The numbers that follow are not calculations or measurements: all are machine-learned estimates of what the specified method would give. Some random noise has been added.

For interstitial zirconium at the interface that SiGe(001) forms with amorphous Ti0.8Si0.2O2 (remark: an idealized interface; a learned potential made the glass), we find the surrogate DFT-r2SCAN segregation energy (final minus initial energy as the dopant leaves the semiconductor interior for the best interface site) to be about -3.9 eV.
For a single palladium interstitial at the boundary between SiGe(110) and a film of Na (remark: an idealized interface), the bulk-to-interface transfer energy (dopant energy at the best interface site minus that in the semiconductor) expected from surrogate DFT-r2SCAN is -1.1 eV.
The table lists the surrogate DFT-r2SCAN work of separation for the TiN(001)/fluorite-type NiSi2(110) junction incorporating nitrogen at 6.1 atoms per nm² (remark: not checked against measurements) as 1.1 J/m².
Surrogate DFT-r2SCAN minimum segregation energy (interface minus semiconductor interior, at the most favourable site) for an interstitial boron atom at the junction of amorphous PrYO3 and Ge(001) (remark: an idealized interface; a learned potential made the glass): -3.2 eV.
In this work, the Eb for neutral defects (positive if bound) for interstitial Fe next to interstitial Ti in anatase TiO2 (I41/amd) at the surrogate DFT-HSE06 level is -0.4 eV.
The surrogate r²SCAN+rVV10 relaxed work of adhesion for a layer of TiAl(101) on a substrate of HfO2(111) (baddeleyite type) with a sheet density of 4.1e14 boron atoms per cm² sandwiched between them (remark: this method failed a lab check: a work of adhesion's change between two substrates) is 1.5 J/m².
